Learned estimates of DFT results for known or invented materials (not first-principles results):

amorphous Ga12Si18As35S35 (at.%) | ML-r2SCAN+D3 (remark: a learned potential made the glass) | formation energy -0.30 eV per atom
AgSrAsO4 in #63, La atom occupying a Sr lattice site | ML-r2SCAN with HSE06 band edges (remark: further charges may be stable) | trap level Et − Ev (+/0) 3.13 eV
amorphous S15Sb17Se40Te28 | ML-r2SCAN+D3 (remark: a learned potential made the glass) | formation energy -0.01 eV per atom
BiW3Pd12 in #123 | ML-r2SCAN | plasma frequency 3.45 eV
a-Nb2Ti2O9/InGaAs2 interface | ML-r2SCAN with hybrid band edges (remark: a learned potential made the glass; this method failed a lab check) | conduction-band offset ΔEc (barrier for electrons) 1.45 eV
ZnCr6N3 in #63 | ML-r2SCAN | estimated bandgap 0.00 eV
Tc2Tb (10-10) in #194 | ML-r2SCAN | work function Φ 3.11 eV
iodine in tungsten at 750 K | ML-r2SCAN | GB segregation free energy -2.34 eV
Ru2CaO4 in #62 | ML-r2SCAN | estimated bandgap 0.00 eV
HfIr3/β-Ga2O3 (100) Schottky contact | ML-r2SCAN | interface energy per unit area 0.51 J m⁻²
P21/c As2S3(010) on R3m MoS2(0001) | ML-r2SCAN+rVV10 with HSE06 band edges | valence band offset Ev(film) − Ev(substrate) -0.58 eV
Al0.5625Ga0.4375N/In0.0625Al0.1875Ga0.75N heterostructure (substrate: Al0.375Ga0.625N(0001)) | ML-HSE06 with spin–orbit coupling (remark: this method failed a lab check) | conduction band offset Ec(second layer) − Ec(first layer) -0.66 eV
Mn7Sr9 in I4/mmm | ML-r2SCAN | αV/3 at 300 K 18.4 ×10⁻⁶ K⁻¹
Ba4N2BrCl in R-3m | ML-r2SCAN+rVV10 | hole effective mass mp* 2.52 m0
Ir (001)/sinoite-type Si2N2O (010) interface | ML-r2SCAN+rVV10 with HSE06 band edges | electron barrier height 4.46 eV
Ni9Te34Pb12Au9 in #166 | ML-r2SCAN+rVV10 | shear elastic modulus 19.6 GPa